Estimated by a model fitted to DFT

An O_i-Hf_C pair in 4H-silicon carbide [P6_3mc, hexagonal] was studied in ML-predicted hybrid DFT (HSE06), where its binding energy (positive if they attract) (Hf_C(0) + O_i(-2) → Hf_C–O_i(-2)) equals 1.01 eV.
Within ML-estimated hybrid DFT (HSE06), a H_i-Sn_Hf pair in baddeleyite-type hafnium oxide is found to have a binding energy (positive if they attract) (Sn_Hf(0) + H_i(-1) → Sn_Hf–H_i(-1)) of 0.41 eV.
A K_i-F_N pair in GaN (gallium nitride) was studied in surrogate hybrid DFT (HSE06), where its binding energy (positive if they attract) (F_N(0) + K_i(+1) → F_N–K_i(+1)) equals 0.47 eV.
Within surrogate hybrid DFT (HSE06), an Y_Ga-Ge_Ga pair in GaAs (gallium arsenide) is found to have a binding energy (positive if they attract) (between neutral defects) of 0.03 eV.